# A fitted model's guesses for possibly hypothetical materials

SrTi(PO4)2 (C2/c) | ML-r2SCAN meta-GGA | intensity of the strongest IR band 2864 km/mol
Ag3Cu2F7 (I4/mmm) | ML-r2SCAN+U and HSE06 | intensity of the strongest IR band 765 km/mol
NdBi2O4I (P4/mmm) | ML-r2SCAN meta-GGA | intensity of the strongest IR band 5076 km/mol
β-lanthanum pentaborate | ML-r2SCAN meta-GGA | intensity of the strongest IR band 1852 km/mol
Ca2ScSbO6 (Pc) | ML-r2SCAN meta-GGA | intensity of the strongest IR band 866 km/mol
LaV3O9 (Pnma) | ML-r2SCAN meta-GGA | intensity of the strongest IR band 2839 km/mol
PrY2O4Br (P4/mmm) | ML-r2SCAN meta-GGA | intensity of the strongest IR band 2930 km/mol
AgGaGeTe4 (I-4) | ML-r2SCAN+rVV10 and r2SCAN | intensity of the strongest IR band 290 km/mol